{"compound": "tetragonal cesium rubidium samarium antimonide (Cs₂RbSmSb₂)", "space_group": "P4mm", "method": "ML-r²SCAN+rVV10", "B_0 [GPa]": 14.7}
{"compound": "tetragonal Ca-Ti-Pt-Ga compound Ca₂TiPt₄Ga₃", "space_group": "P4̄m2", "method": "ML-DFT-r2SCAN", "B_0 [GPa]": 120}
{"compound": "cubic Sr-W-Os compound Sr₂WOs", "space_group": "Fm3̄m", "method": "ML-DFT-r2SCAN", "B_0 [GPa]": 55}
{"compound": "monoclinic manganese niobium vanadium oxide (Mn₂Nb₃VO₁₂)", "space_group": "Pc", "method": "ML-r²SCAN+U", "B_0 [GPa]": 137}
{"compound": "La3InCo2Ni2Pd", "space_group": "R3m", "method": "ML-DFT-r2SCAN", "B_0 [GPa]": 79}
{"compound": "LiPdF4", "space_group": "P21/c", "method": "ML-DFT-r2SCAN", "B_0 [GPa]": 57}
{"compound": "CsCl-type HoHg", "method": "ML-DFT-r2SCAN", "B_0 [GPa]": 76}
{"compound": "triclinic Mg₂CrSi₄Ni₂O₁₃", "space_group": "P1", "method": "ML-r²SCAN+U", "B_0 [GPa]": 117}